Estimates for ideal, clean interfaces

With ML-estimated r2SCAN+rVV10, we obtain for SrZnF$_4$(001) deposited on BiFeO$_3$(11$\bar{2}$0) a work of separation (WoS) of 0.94 J/m^2.

Calculations on Mo$_3$Ge(110) deposited on tetragonal HfO$_2$(100) with ML-estimated r2SCAN+rVV10 (remark: this method failed a lab check: work of separation) yield a work of separation (WoS) of 2.17 J/m^2.

With ML-estimated r2SCAN+rVV10, we obtain for YB$_{12}$(111) deposited on K$_2$S(111) (remark: this method failed a lab check: work of separation) a work of separation (WoS) of 0.47 J/m^2.

With ML-estimated r2SCAN+rVV10, we obtain for Ir(001) on ZnF2(110) (rutile structure) (remark: this method failed a lab check: a work of adhesion's change between two substrates) an interfacial cleavage energy of 0.8 J/m^2.

Calculations on Ir(001) on SiC(10−10) (4H structure) with ML-estimated r2SCAN+rVV10 (remark: this method failed its lab check) yield an interfacial cleavage energy of 4 J/m^2.

Calculations on CuSe$_2$(010) deposited on triclinic HfZrO$_4$(001) [baddeleyite (001)] with ML-estimated r2SCAN+rVV10 (remark: this method failed a lab check: work of separation) yield a work of separation (WoS) of 0.49 J/m^2.

With ML-estimated r2SCAN+rVV10, we obtain for BaNb$_4$O$_6$(100) deposited on TiAlN$_2$(110) [rock salt (100)] a work of separation (WoS) of 4.04 J/m^2.

Calculations on Co$_2$MnSi(110) deposited on BeTe(110) with ML-estimated r2SCAN+rVV10 (remark: this method failed a lab check: work of separation) yield a work of separation (WoS) of 1.69 J/m^2.

Calculations on Fe(110) on B-ended VB2(0001) (aluminium diboride structure) with ML-estimated r2SCAN+rVV10 (remark: this method has passed no lab check, and failed one on pairs that react) yield an interfacial cleavage energy of 5.06 J/m^2.

Calculations on ZrGe$_2$(021) deposited on BaTi$_2$O$_5$(10$\bar{1}$) with ML-estimated r2SCAN+rVV10 (remark: this method failed a lab check: work of separation) yield a work of separation (WoS) of 1.36 J/m^2.

Calculations on tetragonal MoO$_2$(100) deposited on V$_3$B$_2$(201) with ML-estimated r2SCAN+rVV10 yield a work of separation (WoS) of 3.15 J/m^2.

With ML-estimated r2SCAN+rVV10, we obtain for Im-3m Li(110) on Pm-3m HfIr3(111) a work of separation (WoS) of 2.84 J/m^2.

With ML-estimated r2SCAN+rVV10, we obtain for P63/mmc Ti(10-11) on P63/mmc MgMoN2(0001) (remark: this method failed a lab check: work of separation) a work of separation (WoS) of 3.63 J/m^2.

With ML-estimated r2SCAN+rVV10, we obtain for Pt$_3$Si(11$\bar{1}$) deposited on TiSi$_2$(010) (Fddd) a work of separation (WoS) of 3.87 J/m^2.

With ML-estimated r2SCAN+rVV10, we obtain for TiRu(111) deposited on cubic TaN(100) a work of separation (WoS) of 3.48 J/m^2.

Calculations on V$_5$Si$_3$(100) deposited on TmIn$_3$(100) with ML-estimated r2SCAN+rVV10 yield a work of separation (WoS) of 3.36 J/m^2.